Estimates, from a fitted model

For each compound: ML-estimated ε_∞; ML-estimated highest optical mode frequency [cm⁻¹]; ML-estimated band gap [eV]; ML-estimated energy of formation [eV/atom]; ML-estimated thermal conductivity [W/(m K)]
Ta3O7: 5.2 940 4.09 -3.04 5.2
B3Sb4: 15 624 0.69 0.12 23
TaEuO4: 4.4 797 4.40 -3.44 4.5
FeGe3Se7: 9 303 1.40 -0.34 1.6
Ba2La3I4Br9: 4.1 166 4.53 -2.26 0.54
C0.95O0.05 (Fd-3m, no. 227): 5.7 1671 2.55 -0.06 170
Ge0.93Ga0.07Te: 35 165 0.71 -0.20 1.5
BaGa2B1.2La0.8O7: 3.3 1201 4.63 -2.88 2.2
GaErO3: 3.7 694 4.89 -3.14 7.0
Sn2GeO4: 4.7 773 2.59 -1.66 2.7
LiBaAs: 8 333 1.31 -1.11 2.0
MnCuHg3O6: 6.3 701 1.56 -0.90 1.7
RbPd2F6: 3.4 526 1.84 -1.91 2.2
Pb1.83Ca0.51Nb1.49S6.39: 9 431 1.46 -0.96 0.73
KHoCdSe3 (Cmcm, no. 63): 5.4 209 2.48 -1.53 1.2
HgSc2S4: 6.8 370 1.68 -1.62 2.1